# Estimates from a network trained on simulations for possibly hypothetical materials (not simulated directly)

| crystal | space group | method | volume-specific absorption cross-section σ_abs/V of a small sphere in H₂O (700–1350 nm) [μm²/μm³] |
|---|---|---|---|
| Ba₆Mg₂₂Ni | Fm-3m, No. 225 | ML-r2SCAN meta-GGA | 3.9 |
| Rh4PtGa5 | P4/mmm | ML-r2SCAN meta-GGA | 6.9 |
| Y₃SSe₂ | P-3m1, No. 164 | ML-r2SCAN+rVV10 | 3.9 |
| WRu₂As₂ | I4/mmm, No. 139 | ML-r2SCAN meta-GGA | 3.8 |
| Zr2In2CoRh | Amm2 | ML-r2SCAN meta-GGA | 4.2 |
| Ca₂Au₃Al₄Ge | P1, No. 1 | ML-r2SCAN meta-GGA | 5.2 |
| Pr₂Pd₃Si | Immm, No. 71 | ML-r2SCAN meta-GGA | 5.6 |
| La₂InGa₂Pd | P-6m2, No. 187 | ML-r2SCAN meta-GGA | 6.8 |
| LiTb₂Ni₂ | P4/mbm, No. 127 | ML-r2SCAN meta-GGA | 4.8 |
| Zn₃InC | Pm-3m, No. 221 | ML-r2SCAN meta-GGA | 4.6 |
| NbIr₈ | P3m1, No. 156 | ML-r2SCAN meta-GGA | 2.9 |
| La₃Y₃Si₈Ag₄Pd₄ | Cm, No. 8 | ML-r2SCAN meta-GGA | 7.0 |
| SnBAs | Cmcm, No. 63 | ML-r2SCAN+rVV10 | 3.8 |
| Sc₂Mn₃V₂Pd | P4/mmm, No. 123 | ML-r2SCAN meta-GGA | 5.6 |
| Y₃Ga₂Al₇ | P3m1, No. 156 | ML-r2SCAN meta-GGA | 3.6 |
| sodium titanium disulfide (NaTiS₂) | R-3m, No. 166 | ML-r2SCAN meta-GGA | 10 |